Values estimated by a neural network for real and hypothetical materials (not calculations).

Q: What does ML-r²SCAN give for sodium antimonate (space group #62) (temperature: 300 K)?
A: The phonon thermal conductivity of the isotopically pure crystal is 8.2 W/m·K.

Q: What does ML-r²SCAN give for C6H8N2O2 (space group #2)?
A: The direction-averaged phonon thermal conductivity of the isotopically pure crystal at 300 K from the Boltzmann transport equation with r2SCAN is 2.22 W/m·K.

Q: What does ML-r²SCAN give for Na4In3Ge3S12I (space group #218) (temperature: 300 K)?
A: The phonon thermal conductivity of the isotopically pure crystal is 0.75 W/m·K.

Q: What does ML-r²SCAN+rVV10 give for NaMgP (space group #129) (temperature: 300 K)?
A: The phonon thermal conductivity of the isotopically pure crystal is 3.08 W/m·K.

Task: estimate the ML-r²SCAN result for TaFeRuAl (space group #216) (temperature: 300).
Answer: direction-averaged phonon thermal conductivity of the isotopically pure crystal at 300 K from the Boltzmann transport equation with r2SCAN 37 W/m·K

Q: What does ML-r²SCAN give for Na2H3IO6 (space group #146)?
A: The direction-averaged phonon thermal conductivity of the isotopically pure crystal at 300 K from the Boltzmann transport equation with r2SCAN is 1.92 W/m·K.

Task: estimate the ML-r²SCAN result for KGe3As3 (space group #62).
Answer: direction-averaged phonon thermal conductivity of the isotopically pure crystal at 300 K from the Boltzmann transport equation with r2SCAN 2.38 W/m·K

Q: What does ML-r²SCAN+U give for SrMg6NiO8 (space group #123) (temperature: 300 K)?
A: The phonon thermal conductivity of the isotopically pure crystal is 7.8 W/m·K.

Q: What does ML-r²SCAN+rVV10 give for Cu8GeS6 (space group Pna21) (temperature: 300)?
A: The direction-averaged phonon thermal conductivity of the isotopically pure crystal at 300 K from the Boltzmann transport equation with r2SCAN is 0.56 W/m·K.

Task: estimate the ML-r²SCAN result for Ga3Si5BiO16 (space group C2/c) (at 300 K).
Answer: phonon thermal conductivity of the isotopically pure crystal 3.5 W/m·K

Q: What does ML-r²SCAN+U give for Mg2GeS4 (space group C2) (at 300 K)?
A: The phonon thermal conductivity of the isotopically pure crystal is 5.2 W/m·K.

Task: estimate the ML-r²SCAN result for Bi3InS6 (space group #160).
Answer: direction-averaged phonon thermal conductivity of the isotopically pure crystal at 300 K from the Boltzmann transport equation with r2SCAN 1.39 W/m·K